Machine-learning estimates for known or invented materials (not simulated directly)

Crystal & Theory & Remark & Electron barrier [eV] \\
\hline
cubic V$_3$Ge(100) on tetragonal thallium indium diselenide (100) & ML-r2SCAN+rVV10 with HSE06 band edges & this method failed a lab check & 0.07 \\
orthorhombic Cu$_3$Sn(001) on orthorhombic magnesium tetraboride (001) & ML-r2SCAN+rVV10 with HSE06 band edges & this method failed a lab check & 0.89 \\
cubic TmAu(110) on tetragonal magnesium fluoride (100) & ML-r2SCAN+rVV10 with HSE06 band edges & this method failed a lab check; 4f levels left out & 1.96 \\
tetragonal titanium hydride (101) on orthorhombic barium titanate (100) & ML-r2SCAN+rVV10 with HSE06 band edges & this method failed a lab check & 0.24 \\
monoclinic CuAl(10-1) on tetragonal zinc fluoride (100), coincidence cell 4 & ML-r2SCAN+rVV10 with HSE06 band edges & this method failed a lab check & 0.87 \\
NiAs-type rhodium monotelluride (10-10) on orthorhombic Ag$_2$BaSnS$_4$(001), coincidence cell 3 & ML-r2SCAN+rVV10 with HSE06 band edges & this method failed a lab check & 0.91 \\
rhombohedral Pt$_2$Te$_3$(0001) on trigonal BaMg$_2$Sb$_2$(0001) & ML-r2SCAN+rVV10 with HSE06 band edges & this method failed a lab check & 1.09 \\
fcc rhodium(100) on antifluorite potassium telluride (110) & ML-r2SCAN+rVV10 with HSE06 band edges & this method failed a lab check & 0.48 \\